A fitted model's guesses.

Calculations on MgRuCl₆ [P3̄1m] with ML-r2SCAN+rVV10 yield a predicted energy band gap of 0.46 eV.
Calculations on the Pd–C antisite pair in C₃Pd [Pm3̄n] (charge: 0) with ML-r²SCAN yield an energy required to interchange two atoms on nearby lattice sites of 3.32 eV.
Calculations on the (100) facet of Sc₂Pd₄Al₃ [Cmce] with ML-RPBE yield a RPBE ΔE_ads(*N) of -1.25 eV.
With ML-r2SCAN with HSE06 band edges, we obtain for a HfGe₂/6H-SiC(0001) Schottky junction (remark: this method failed a lab check) a barrier height Φ_Bn of 0.84 eV.
Calculations on Cs₂KGa₃F₁₂ [R3̄m] with ML-r²SCAN yield a hole effective mass m_h* of 18.1 m_0.
Calculations on H₁₆C₁₈Br₄O₇ [P1̄] with ML-HSE06 yield a predicted energy band gap of 3.52 eV.
Calculations on a film of Sn(100) on B-ended TiB₂(0001) with ML-r2SCAN+rVV10 (remark: this method failed a lab check) yield an ideal work of separation (W_sep) of 2.27 J m⁻².
With ML-r²SCAN, we obtain for the (101̄6) facet of Rh₇Ni₂ [P3̄m1] a vacuum work function of 4.96 eV.
With an ML model of the study of a defect (r2SCAN+rVV10, against HSE06's band edges), we obtain for As-site N in Ca₂Zn₇Sb₃As₅ [P1̄] (remark: further charges may be stable) a defect formation enthalpy at mid-gap E_F under the growth conditions most favourable to the defect of 1.84 eV.
Calculations on Ag₃LuV₂O₈ [P3̄m1] with ML-r²SCAN yield a static relative permittivity of 17.3.
With ML-HSE06, we obtain for Ra₂U₂CuPdO₁₀ [P2₁2₁2₁] an electronic contribution to the dielectric constant of 4.41.
With ML-r2SCAN+rVV10, we obtain for Sn₂S₅ (2L) (remark: this method failed a lab check) an interfacial work of separation of 0.289 J m⁻².
With ML-r²SCAN, we obtain for La₂NdSe₃ [P6̄2m] a bulk modulus K of 72 GPa.
With ML-PBEsol, we obtain for MgCrZr₂N₄ [I4/mmm] a room-temperature resistivity of 42.6 uOhm cm.
Calculations on the LaAl₀.₅Y₀.₅O₃/SrSnO₃ heterojunction, pseudomorphic on BaTiO₃(001) with an ML model of a dielectric-dependent hybrid with spin–orbit coupling (remark: this method failed a lab check) yield a barrier height for holes going from the first layer to the second layer of 0.68 eV.
With ML-r²SCAN, we obtain for BaTi₄S₈ [R3̄m] a plasma frequency of 2.19 eV.